Estimated by a model fitted to DFT

ML-r²SCAN+rVV10 gives Pm-3m LiTl(100) on Pm-3m NbO(100) a work of interfacial separation of 1.84 J/m².
ML-r²SCAN+rVV10 predicts that the ThGe(100) [Fm-3m]/BaZnF4(010) [Cmc21] interface (remark: this method failed a lab check: work of separation) has a work of interfacial separation of 0.85 J/m².
ML-r²SCAN+rVV10 gives Pm-3m Mg3NF3(100) on I-42m Cu2CdSiTe4(001) a work of interfacial separation of 0.79 J/m².
ML-r²SCAN+rVV10 predicts that R-3c Zr3O(0001) on P63/mmc GaS(0001) (remark: this method failed a lab check: work of separation) has a work of interfacial separation of 1.75 J/m².
ML-r²SCAN+rVV10 gives the Rh(110) [Fm-3m]/GaP(110) [F-43m] interface (remark: this method failed a lab check: work of separation) a work of interfacial separation of 3.38 J/m².
ML-r²SCAN+rVV10 gives Pd(001) on K-ended KMgF3(001) (cubic perovskite structure) (remark: this method failed a lab check: a work of adhesion's change between two substrates) a work of separation (WoS) of 0.42 J/m².
ML-r²SCAN+rVV10 gives the Mo2N(001) [I41/amd]/RuO2(100) [P42/mnm] interface a work of interfacial separation of 3.63 J/m².
ML-r²SCAN+rVV10 predicts that the TaB(111) [Cmcm]/BaPd(010) [Cmcm] interface has a work of interfacial separation of 1.51 J/m².
ML-r²SCAN+rVV10 gives the Sr2Nb5O9(001) [P4/mmm]/KErS2(0001) [R-3m] interface (remark: this method failed a lab check: work of separation) a work of interfacial separation of 0.45 J/m².
ML-r²SCAN+rVV10 gives Pnma CaZrO3(010) on Cc Cu2SnS3(010) a work of interfacial separation of 1.07 J/m².
ML-r²SCAN+rVV10 gives the AuSn(0001) [P63/mmc]/SnS2(0001) [P-3m1] interface (remark: this method failed a lab check: work of separation) a work of interfacial separation of 0.61 J/m².
ML-r²SCAN+rVV10 gives the RbLuS2(10-14) [R-3m]/SrZrO3(110) [Pm-3m] interface a work of interfacial separation of 0.83 J/m².
ML-r²SCAN+rVV10 predicts that Fm-3m PtIn2(111) on I41/a SrWO4(001) (remark: this method failed a lab check: work of separation) has a work of interfacial separation of 0.49 J/m².
ML-r²SCAN+rVV10 gives the Ni3Ge(110) [Pm-3m]/Ca2SiO4(100) [Pnma] interface (remark: this method failed a lab check: work of separation) a work of interfacial separation of 1.58 J/m².
ML-r²SCAN+rVV10 predicts that the TaN(10-10) [P-62m]/Sc5Ge3(10-10) [P63/mcm] interface has a work of interfacial separation of 3.67 J/m².
ML-r²SCAN+rVV10 predicts that the MoSe2(0001) [P63/mmc]/KLuS2(0001) [R-3m] interface has a work of interfacial separation of 0.27 J/m².
ML-r²SCAN+rVV10 predicts that the Mg(0001) [P63/mmc]/Cu3VS4(110) [P-43m] interface (remark: this method failed a lab check: work of separation) has a work of interfacial separation of 1.01 J/m².
ML-r²SCAN+rVV10 predicts that the Pt2Ge(10-11) [P-62m]/Ti5Si4(101) [P41212] interface has a work of interfacial separation of 4.15 J/m².
ML-r²SCAN+rVV10 predicts that the BaZrO3(100) [Pm-3m]/SrF2(110) [Fm-3m] interface has a work of interfacial separation of 1.01 J/m².
ML-r²SCAN+rVV10 gives Pm-3m YPt3(110) on Fm-3m Ir2P(110) a work of interfacial separation of 4.37 J/m².
ML-r²SCAN+rVV10 gives Pm-3m TiRe(111) on Pm-3m MgPd(110) a work of interfacial separation of 3.09 J/m².
ML-r²SCAN+rVV10 gives the PdCoO2(01-12) [R-3m]/BaZnOS(010) [Cmcm] interface (remark: this method failed a lab check: work of separation) a work of interfacial separation of 1.31 J/m².
ML-r²SCAN+rVV10 gives Fm-3m ScS(100) on P-421c Pd4Se(001) a work of interfacial separation of 2.87 J/m².
ML-r²SCAN+rVV10 gives the AlB2(0001) [P6/mmm]/ScAl3(111) [Pm-3m] interface a work of interfacial separation of 3.08 J/m².
ML-r²SCAN+rVV10 gives Y(0001) bonded to YB6(111) (calcium hexaboride type) (remark: this method has passed no lab check, and failed one on pairs that react) a work of separation (WoS) of 2.48 J/m².
ML-r²SCAN+rVV10 gives Mo(110) bonded to Si-terminated La2SiO5(010) (X1 oxyorthosilicate type) (remark: this method failed a lab check: a work of adhesion's change between two substrates) a work of separation (WoS) of 1.35 J/m².
ML-r²SCAN+rVV10 predicts that the Hf2Si(101) [I4/mcm]/MgF2(100) [P42/mnm] interface (remark: this method failed a lab check: work of separation) has a work of interfacial separation of 0.72 J/m².
ML-r²SCAN+rVV10 predicts that Fm-3m Rh(100) on P-31m CaSb2O6(10-12) (remark: this method failed a lab check: work of separation) has a work of interfacial separation of 1.74 J/m².
ML-r²SCAN+rVV10 gives the Ge2Sb2Te5(0001) [P-3m1]/TlCl(100) [Pm-3m] interface a work of interfacial separation of 0.22 J/m².
ML-r²SCAN+rVV10 gives the SiO2(10-10) [P3221]/CaSnO3(0001) [R-3] interface a work of interfacial separation of 2.8 J/m².
ML-r²SCAN+rVV10 predicts that the Os(0001) [P63/mmc]/La2BiO2(103) [I4/mmm] interface has a work of interfacial separation of 2.08 J/m².
ML-r²SCAN+rVV10 gives the Rh(111) [Fm-3m]/NbIr3(111) [Pm-3m] interface a work of interfacial separation of 5.75 J/m².